Task: estimate the ML-r2SCAN, quasi-harmonic to first order result for InLa2S4 (Fd-3m).
Answer: mean linear thermal expansion at 300 K by r2SCAN 12.0 10⁻⁶/K

Q: What does ML-r2SCAN with HSE06's shift give for a-La0.52Te0.22Al0.14Bi0.12O1.61 (remark: a learned potential made the glass; this method failed a lab check)?
A: The estimated Tauc gap is 3.75 eV.

Q: What does ML-r2SCAN+rVV10 give for Cs2MgTe2 (P-4m2)?
A: The energy of formation is -1.22 eV per atom.

Q: What does ML-DFT-HSE06 give for Ba9Mo3O5PbSe12 (Cm)?
A: The electronic permittivity is 5.61.